ML-hybrid DFT (HSE06) gives BaP₂ (space group P2₁/c) an estimated VBM–CBM gap of 1.17 eV.
ML-hybrid DFT (HSE06) predicts that ZnSi₃F₁₂ (space group P1̄) has an estimated VBM–CBM gap of 6.06 eV.
ML-hybrid DFT (HSE06) gives Ba₂ZrRuO₆ (space group Fm3̄m) an estimated VBM–CBM gap of 0.99 eV.
ML-hybrid DFT (HSE06) predicts that MgCrF₅ (space group Pc) has an estimated VBM–CBM gap of 5.18 eV.
ML-hybrid DFT (HSE06) predicts that Ta₂WSeS₅ (space group Cm) has an estimated VBM–CBM gap of 0.00 eV.
ML-GW (G0W0@HSE06) gives CaSnB₁₂ (space group Fm3̄m) an estimated VBM–CBM gap of 1.17 eV.
ML-hybrid DFT (HSE06) gives Mn₃Sb(PO₄)₄ (space group Cm) an estimated VBM–CBM gap of 1.69 eV.
ML-hybrid DFT (HSE06) predicts that Cu3(O2)4(CrO4)2 (space group C2/m) has an estimated VBM–CBM gap of 1.17 eV.
ML-HSEsol predicts that TlCuPSe3 (space group P21/c) has an estimated VBM–CBM gap of 2.21 eV.
ML-DD-r²SCANH with spin-orbit coupling gives LiZnP (space group F-43m) an estimated VBM–CBM gap of 2.03 eV.
ML-hybrid DFT (HSE06) gives Ba5Gd8Zn4O21 (space group I4/m) an estimated VBM–CBM gap of 4.74 eV.
ML-G0W0 with spin-orbit coupling gives Rb₂TiO₃ (space group Pnma) an estimated VBM–CBM gap of 6.31 eV.